ML-r2SCAN+rVV10 with HSE06 band edges predicts that the lithium niobate-structured LiNbO<sub>3</sub>(11−20)/Tl(0001) interface has a Schottky barrier height for electrons of 0.58 eV.
ML-r2SCAN+rVV10 with HSE06 band edges predicts that the fluorite-structured BaF<sub>2</sub>(111)/Na(110) interface has a Schottky barrier height for electrons of 1.59 eV.
ML-r2SCAN+rVV10 with HSE06 band edges predicts that the X1 oxyorthosilicate-structured La<sub>2</sub>SiO<sub>5</sub>(−101)/Ag(001) interface has a Schottky barrier height for electrons of 2.81 eV.
ML-r2SCAN+rVV10 with HSE06 band edges predicts that the matlockite-structured LaOBr(001)/In(101) interface has a Schottky barrier height for electrons of 1.23 eV.
ML-r2SCAN+rVV10 with HSE06 band edges predicts that the scheelite-structured PbWO<sub>4</sub>(001)/Pb(111) interface has a Schottky barrier height for electrons of 0.97 eV.
ML-r2SCAN+rVV10 with HSE06 band edges gives NiAl(110) on WO3(001) (monoclinic tungsten trioxide structure) a Schottky barrier height for electrons of 0.07 eV.
ML-r2SCAN+rVV10 with HSE06 band edges predicts that NiAl(110) on YPO4(100) (zircon structure) has a Schottky barrier height for electrons of 3.42 eV.
ML-r2SCAN+rVV10 with HSE06 band edges predicts that the monoclinic tungsten trioxide-structured WO<sub>3</sub>(−101)/Pt(001) interface has a Schottky barrier height for electrons of 0.11 eV.
ML-r2SCAN+rVV10 with HSE06 band edges predicts that the ZrO<sub>2</sub>(210) (polar orthorhombic hafnia type)/Li(110) interface has a Schottky barrier height for electrons of 0.81 eV.
ML-r2SCAN+rVV10 with HSE06 band edges gives the paratellurite-structured TeO<sub>2</sub>(101)/Ir(111) interface a Schottky barrier height for electrons of 2.00 eV.
ML-r2SCAN+rVV10 with HSE06 band edges gives the orthorhombic perovskite-structured LaGaO<sub>3</sub>(010)/Pt(001) interface a Schottky barrier height for electrons of 3.30 eV.
ML-r2SCAN+rVV10 with HSE06 band edges gives Zr(0001) on Ta2O5(110) (B-type pentoxide structure) a Schottky barrier height for electrons of 0.63 eV.
ML-r2SCAN+rVV10 with HSE06 band edges gives the orthorhombic perovskite-structured NaTaO<sub>3</sub>(001)/Zn(0001) interface a Schottky barrier height for electrons of 0.13 eV.
ML-r2SCAN+rVV10 with HSE06 band edges predicts that Os(0001) on YAlO3(001) (orthorhombic perovskite structure) has a Schottky barrier height for electrons of 3.67 eV.
ML-r2SCAN+rVV10 with HSE06 band edges predicts that the C(001) (diamond type)/Ni(111) interface has a Schottky barrier height for electrons of 4.44 eV.
ML-r2SCAN+rVV10 with HSE06 band edges predicts that the GeO<sub>2</sub>(0001) (quartz type)/Pb(001) interface has a Schottky barrier height for electrons of 0.18 eV.
ML-r2SCAN+rVV10 with HSE06 band edges gives the olivine-structured BeAl<sub>2</sub>O<sub>4</sub>(101)/TiN(001) interface a Schottky barrier height for electrons of 3.65 eV.
ML-r2SCAN+rVV10 with HSE06 band edges predicts that the rhombohedral perovskite-structured LaAlO<sub>3</sub>(10−14)/CuZn(110) interface has a Schottky barrier height for electrons of 1.58 eV.
ML-r2SCAN+rVV10 with HSE06 band edges predicts that Au(001) on Ti-ended CaTiO3(010) (orthorhombic perovskite structure) has a Schottky barrier height for electrons of 0.86 eV.
ML-r2SCAN+rVV10 with HSE06 band edges predicts that Bi(0001) on SiO2(111) (α-cristobalite structure) has a Schottky barrier height for electrons of 4.82 eV.
ML-r2SCAN+rVV10 with HSE06 band edges predicts that Sn(100) on Hf-ended SrHfO3(101) (orthorhombic perovskite structure) has a Schottky barrier height for electrons of 2.40 eV.
ML-r2SCAN+rVV10 with HSE06 band edges gives the fluorite-structured CdF<sub>2</sub>(111)/Ni(111) interface a Schottky barrier height for electrons of 0.55 eV.
ML-r2SCAN+rVV10 with HSE06 band edges predicts that the Sr-terminated orthorhombic perovskite-structured SrSnO<sub>3</sub>(010)/Co(0001) interface has a Schottky barrier height for electrons of 0.27 eV.
ML-r2SCAN+rVV10 with HSE06 band edges gives Pt(001) on SrF2(110) (fluorite structure) a Schottky barrier height for electrons of 4.99 eV.
ML-r2SCAN+rVV10 with HSE06 band edges predicts that the rutile-structured ZnF<sub>2</sub>(100)/W(110) interface has a Schottky barrier height for electrons of 1.64 eV.
ML-r2SCAN+rVV10 with HSE06 band edges predicts that the andalusite-structured Al<sub>2</sub>SiO<sub>5</sub>(101)/Bi(0001) interface has a Schottky barrier height for electrons of 2.72 eV.
ML-r2SCAN+rVV10 with HSE06 band edges gives Au(111) on GaN(10−10) (wurtzite structure) a Schottky barrier height for electrons of 1.59 eV.
ML-r2SCAN+rVV10 with HSE06 band edges gives the TiO<sub>2</sub>(001) (anatase type)/Pd(001) interface a Schottky barrier height for electrons of 0.64 eV.
ML-r2SCAN+rVV10 with HSE06 band edges predicts that Mo(110) on YF3(010) (β-YF3 structure) has a Schottky barrier height for electrons of 3.44 eV.
ML-r2SCAN+rVV10 with HSE06 band edges gives the SiC(110) (zinc blende type)/Tl(0001) interface a Schottky barrier height for electrons of 0.57 eV.
ML-r2SCAN+rVV10 with HSE06 band edges gives the Ti-terminated orthorhombic perovskite-structured CaTiO<sub>3</sub>(010)/Pb(111) interface a Schottky barrier height for electrons of 0.39 eV.
ML-r2SCAN+rVV10 with HSE06 band edges predicts that the K-terminated cubic perovskite-structured KMgF<sub>3</sub>(001)/Ir(001) interface has a Schottky barrier height for electrons of 6.18 eV.